# Neural-network predictions

With ML-r²SCAN, we obtain for Te₃O₂N₂ [#166] a predicted band gap of 0.07 eV.

With ML-r²SCAN, we obtain for Li₅Ti₈O₁₆ [#1] a predicted band gap of 0.07 eV.

Calculations on Ta₁₀Mo₃W₂N₁₀ [#136] with ML-r²SCAN yield a predicted band gap of 0.00 eV.

Calculations on Na₂Sc₂CdSnAs₄ [#1] with ML-r2SCAN+rVV10 yield a predicted band gap of 0.69 eV.

With ML-r2SCAN+rVV10, we obtain for orthorhombic Cu₃SnS₄ a predicted band gap of 0.00 eV.

With ML-r²SCAN, we obtain for Ti8Co6Bi7As3O40 [Amm2] a predicted band gap of 1.20 eV.

With ML-r²SCAN, we obtain for Ba3La6Y2Sn3Se18S4 [P-1] a predicted band gap of 1.38 eV.

With ML-r²SCAN, we obtain for Ta10Mn2BeGe2N [R-3m] a predicted band gap of 0.00 eV.

With ML-TASK, we obtain for LaHSe [P-6m2] a predicted band gap of 3.10 eV.

With ML-r2SCAN+rVV10, we obtain for KMgScCl₆ [#148] a predicted band gap of 4.44 eV.

With ML-r²SCAN, we obtain for Ca₂Pd₅Ag₅ [#47] a predicted band gap of 0.00 eV.

With ML-r²SCAN, we obtain for Mg₈In₂Ga [#71] a predicted band gap of 0.00 eV.

Calculations on Ca7BeMo8S16O16 [P-1] with ML-r²SCAN yield a predicted band gap of 1.50 eV.

Calculations on Lu₄AlTe₃ [#13] with ML-r²SCAN yield a predicted band gap of 0.00 eV.

Calculations on YMg₁₄In [#38] with ML-r²SCAN yield a predicted band gap of 0.00 eV.

With ML-r²SCAN, we obtain for Bi₂In₄S₉ [#165] a predicted band gap of 1.63 eV.